Estimates for ideal, clean interfaces

Formula & Theory & Remark & Work of separation per unit area [J/m2] \\
\hline
CsCl-type NdZn(110)/rhombohedral SnSb$_2$Te$_4$(0001) interface & ML-predicted r2SCAN+rVV10 & this method failed a lab check: work of separation & 1.59 \\
α-Al(110)/orthorhombic Bi$_2$O$_2$S(021) interface & ML-predicted r2SCAN+rVV10 & this method failed a lab check: work of separation & 1.34 \\